{"formula": "La3N8Sc2Y3", "sg": "P1, no. 1", "case": "(001) slab, from the bulk band edges", "xc": "ML-r2SCAN meta-GGA", "IP [eV]": 2.6}
{"formula": "Y4Ga3Si", "sg": "R3", "case": "neutral Y vacancy, Y-rich", "xc": "ML-r2SCAN meta-GGA", "E_form [eV]": 2.8}
{"formula": "Bi2Se5Si", "sg": "P-1, no. 2", "xc": "ML-r2SCAN+rVV10", "K0 [GPa]": 25}
{"formula": "W (100)/single-layer SnS contact", "xc": "ML-r2SCAN+rVV10", "energy per unit area to separate the interface into unrelaxed slabs [J/m²]": 4.7}
{"formula": "Nb", "sg": "Im-3m, no. 229", "case": "Zr in dilute solid solution", "xc": "ML-r2SCAN meta-GGA", "dissolution energy from the elemental solute [eV]": 0.4}
{"formula": "amorphous Ga10Si6Te72S12", "xc": "ML-r2SCAN+D3", "remark": "a learned potential made the glass", "ΔE_form [eV per atom]": -0.1}
{"formula": "Mg3Zn2O5", "sg": "C2/m", "xc": "ML-r2SCAN meta-GGA", "electronic dielectric constant": 3.6}
{"formula": "a-Al2O3–HfO2–TiO2 (60 mol% Al2O3, 30.4 mol% HfO2, 9.6 mol% TiO2)", "xc": "ML-r2SCAN+rVV10", "remark": "a learned potential made the glass", "material density [g/cm3]": 4.8}
{"formula": "Ba2SbZn", "sg": "Amm2, no. 38", "xc": "ML-r2SCAN+rVV10", "K0 [GPa]": 28}
{"formula": "CeCl8K2", "sg": "C2/m, no. 12", "xc": "ML-r2SCAN+rVV10", "estimated band gap [eV]": 1.6}
{"formula": "Ba6O18Sc2Te3", "sg": "Immm, no. 71", "xc": "ML-GGA-PBEsol", "K0 [GPa]": 126}
{"formula": "Br3Mg", "sg": "R-3, no. 148", "xc": "ML-r2SCAN+rVV10", "hole mass [mₑ]": 2.9}